Machine-learning estimates, not calculations

* YGa2(10-11) deposited on molybdenum mononitride (10-11): ML-estimated r2SCAN+rVV10 W_sep 3.11 J/m²
* tetragonal molybdenum dioxide (001) deposited on Mo3Ga(100): ML-estimated r2SCAN+rVV10 W_sep 3.37 J/m²
* molybdenum(110) coating on β-silicon nitride-structured silicon nitride (0001): ML-estimated r2SCAN+rVV10 (remark: this method failed its lab check) W_sep 3.2 J/m²
* nickel diantimonide (101) deposited on ScPdSb(110): ML-estimated r2SCAN+rVV10 (remark: this method failed a lab check: work of separation) W_sep 1.54 J/m²
* beryllium(0001) coating on α-cristobalite-structured silica(001): ML-estimated r2SCAN+rVV10 (remark: this method failed a lab check: a work of adhesion's change between two substrates) W_sep 1.8 J/m²
* Zr5Te4(100) deposited on zinc pyrovanadate (021): ML-estimated r2SCAN+rVV10 (remark: this method failed a lab check: work of separation) W_sep 1.27 J/m²
* P21/c MoO2(10-1) on Pnma LaGaO3(110): ML-estimated r2SCAN+rVV10 (remark: this method failed a lab check: work of separation) W_sep 1.18 J/m²
* tungsten carbide (11-20) deposited on Pd2Ge(10-10): ML-estimated r2SCAN+rVV10 W_sep 3.58 J/m²
* barium magnesium tungstate (110) deposited on copper gallium sulfide (101): ML-estimated r2SCAN+rVV10 W_sep 0.6 J/m²
* silver gallium telluride (101) deposited on aluminum phosphide (110): ML-estimated r2SCAN+rVV10 W_sep 0.59 J/m²
* I41/amd Mo2N(100) on Pm-3m LaZn(110): ML-estimated r2SCAN+rVV10 W_sep 2.57 J/m²
* aluminum arsenide (110) deposited on RuGa2(001): ML-estimated r2SCAN+rVV10 W_sep 1.62 J/m²
* AlTi4N3(0001) deposited on Nb3B2(100): ML-estimated r2SCAN+rVV10 W_sep 4.87 J/m²
* tantalum disilicide (10-10) deposited on YGe3(010): ML-estimated r2SCAN+rVV10 W_sep 2.98 J/m²
* hexagonal niobium nitride (10-10) deposited on niobium diboride (10-11): ML-estimated r2SCAN+rVV10 W_sep 2.3 J/m²
* Cmcm NiB(010) on P-31m BaSb2O6(11-20): ML-estimated r2SCAN+rVV10 (remark: this method failed a lab check: work of separation) W_sep 1.1 J/m²
* molybdenum(110) coating on tungsten trioxide (010): ML-estimated r2SCAN+rVV10 (remark: this method failed a lab check: a work of adhesion's change between two substrates) W_sep 1.95 J/m²
* niobium phosphide (001) deposited on titanium dioxide (101) [P4_2/mnm]: ML-estimated r2SCAN+rVV10 (remark: this method failed a lab check: work of separation) W_sep 2.87 J/m²
* LaMg2(111) deposited on Ti2AlN(0001): ML-estimated r2SCAN+rVV10 W_sep 2.78 J/m²
* SrPd2(110) deposited on ScPt3(100): ML-estimated r2SCAN+rVV10 W_sep 2.91 J/m²
* MnIr(110) deposited on scandium dodecaboride (100): ML-estimated r2SCAN+rVV10 W_sep 4.69 J/m²
* NdMg2(100) deposited on SrHg(100): ML-estimated r2SCAN+rVV10 W_sep 1.7 J/m²
* hexagonal niobium nitride (10-10) deposited on ruthenium diselenide (100): ML-estimated r2SCAN+rVV10 (remark: this method failed a lab check: work of separation) W_sep 0.8 J/m²
* yttrium diboride (11-20) deposited on tantalum dioxide (100): ML-estimated r2SCAN+rVV10 W_sep 1.68 J/m²
* Rb2Se3(110) deposited on rhombohedral indium monoselenide (0001): ML-estimated r2SCAN+rVV10 W_sep 0.22 J/m²
* P-43m Cu3TaSe4(110) on Aem2 Bi2TeO5(100): ML-estimated r2SCAN+rVV10 W_sep 0.49 J/m²
* Cu(001) on BN(0001) (layered boron nitride structure): ML-estimated r2SCAN+rVV10 (remark: this method failed its lab check) W_sep 0.44 J/m²
* cubic gallium nitride (100) deposited on magnesium metavanadate (001): ML-estimated r2SCAN+rVV10 W_sep 2.59 J/m²
* Ti2InN(0001) deposited on Cr5B3(112): ML-estimated r2SCAN+rVV10 W_sep 5.35 J/m²
* technetium(10-11) deposited on niobium(100): ML-estimated r2SCAN+rVV10 W_sep 4.89 J/m²
* P63/mmc Cr2AlC(0001) on Fm-3m HoN(100): ML-estimated r2SCAN+rVV10 (remark: this method failed a lab check: work of separation) W_sep 2.95 J/m²
* Pnma LaAsTe(101) on Fm-3m CsF(100): ML-estimated r2SCAN+rVV10 W_sep 0.61 J/m²